Wherever a method is named below, the value is a machine-learned estimate of what it would give, not a calculation or measurement. Some random noise has been added.

For the segregation energy for a substitutional Bi atom where Ti2AlN meets Si(001) (remark: an idealized interface), the surrogate r2SCAN value is about -1.01 eV.
According to surrogate HSE06, the Eb (neutral pair from neutral constituents, energy released on pairing) for interstitial Zn next to interstitial Zn in diamond cubic Si (Fd-3m) equals 1.0 eV.
As for the complex formed by Nb at an interstitial site and substitutional Br on the Ge site in zincblende Si0.5Ge0.5 (an ordered alloy), the binding energy (positive if they attract) (between neutral defects) with surrogate HSE06 comes out at 2.3 eV.
The surrogate HSE06 result for the complex binding energy (neutral defects, energy cost of separating the pair) of an antimony–silicon defect pair (Sb_N–Si_N) in wurtzite AlN is about 2.40 eV.
At the surrogate HSE06 level, the cluster binding energy (isolated neutral vacancy and dopants minus the neutral cluster) for a cluster of two N and one C substituted next to a vacancy in Si-I is about 5.40 eV.
With surrogate HSE06, the association energy (neutral pair from neutral constituents, positive = bound) for the Al-Na pair (Al_Ge–Naᵢ) in diamond-cubic Ge (Fd-3m, No. 227) is 1.7 eV.
For Pt in an interstitial position paired with a substitutional Y impurity in Si-I, the E<sub>bind</sub> for neutral defects (energy released on pairing) expected from surrogate HSE06 is 2.7 eV.
The surrogate r2SCAN functional places the segregation energy per dopant atom for the Zn_Ge substitutional defect at the interface that Ge(110) forms with CuGa2 (relaxed from COD 1524302) (remark: an idealized interface) at about -0.2 eV.
